Machine-learning estimates, not calculations

- Pm-3m YB6(111) on P6/mmm YB2(10-11): surrogate r²SCAN+rVV10 work of separation 2.6 J/m^2
- monoclinic Ta<sub>6</sub>S (10-1)/cubic CdS (110) interface: surrogate r²SCAN+rVV10 (remark: this method failed a lab check: work of separation) work of separation 1.8 J/m^2
- Ti (0001) deposited on VB (111) (CrB type): surrogate r²SCAN+rVV10 (remark: this method has passed no lab check, and failed one on pairs that react) work of separation 5.4 J/m^2
- P63/mmc Cd(0001) on I-42d CuGaSe2(101): surrogate r²SCAN+rVV10 (remark: this method failed a lab check: work of separation) work of separation 0.6 J/m^2
- C2/m TaSb2(10-1) on Fm-3m HfC(100): surrogate r²SCAN+rVV10 work of separation 0.9 J/m^2
- bct In (110)/3C-Ag (100) interface: surrogate r²SCAN+rVV10 work of separation 1.6 J/m^2
- cubic ZrRh<sub>3</sub> (110)/cubic BaNbO<sub>3</sub> (110) interface: surrogate r²SCAN+rVV10 work of separation 2.7 J/m^2
- cubic BaNbO<sub>3</sub> (111)/tetragonal HfH<sub>2</sub> (101) interface: surrogate r²SCAN+rVV10 work of separation 1.9 J/m^2
- cubic ZnS (100)/NaCl-type KI (100) interface: surrogate r²SCAN+rVV10 work of separation 0.3 J/m^2
- orthorhombic PtSi (011)/CsCl-type YAg (111) interface: surrogate r²SCAN+rVV10 work of separation 3 J/m^2
- hexagonal Co (0001)/Co2Si-type Ni<sub>2</sub>Ge (001) interface: surrogate r²SCAN+rVV10 work of separation 3.7 J/m^2
- trigonal Ta<sub>2</sub>C (10-10)/hexagonal close-packed Os (0001) interface: surrogate r²SCAN+rVV10 work of separation 6.3 J/m^2
- P4/mmm MnIr(101) on P63/mmc Zn(0001): surrogate r²SCAN+rVV10 work of separation 3 J/m^2
- P2/c ZnWO4(110) on P63/mmc MoSe2(0001): surrogate r²SCAN+rVV10 work of separation 0.4 J/m^2
- Pm-3n Nb3Au(111) on P63mc Ru7B3(0001): surrogate r²SCAN+rVV10 work of separation 5.6 J/m^2
- tetragonal PbTiO<sub>3</sub> (100)/half-Heusler YNiSb (100) interface: surrogate r²SCAN+rVV10 work of separation 1.6 J/m^2
- P6/mmm YGa2(0001) on I4/mcm Hf2Si(211): surrogate r²SCAN+rVV10 work of separation 2.9 J/m^2
- cubic LaPb<sub>3</sub> (100)/rhombohedral GaBO<sub>3</sub> (10-14) interface: surrogate r²SCAN+rVV10 (remark: this method failed a lab check: work of separation) work of separation 1 J/m^2
- monoclinic Ga<sub>2</sub>O<sub>3</sub> (100)/orthorhombic ZnCl<sub>2</sub> (010) interface: surrogate r²SCAN+rVV10 work of separation 0.6 J/m^2
- Fm-3m NiSi2(111) on Fd-3m ScNi2(110): surrogate r²SCAN+rVV10 work of separation 4.2 J/m^2
- tetragonal Sn (101)/tetragonal Co<sub>2</sub>B (110) interface: surrogate r²SCAN+rVV10 work of separation 3.5 J/m^2
- tetragonal CuInSe<sub>2</sub> (101)/orthorhombic Ba<sub>2</sub>ZnSb<sub>2</sub> (011) interface: surrogate r²SCAN+rVV10 work of separation 0.8 J/m^2
- Ce (001) deposited on NiGe (111) (MnP type): surrogate r²SCAN+rVV10 (remark: this method has passed no lab check, and failed one on pairs that react) work of separation 3 J/m^2
- Ga (010) deposited on Sr-terminated SrZrO<sub>3</sub> (101) (orthorhombic perovskite type): surrogate r²SCAN+rVV10 (remark: this method failed a lab check: a work of adhesion's change between two substrates) work of separation 0.9 J/m^2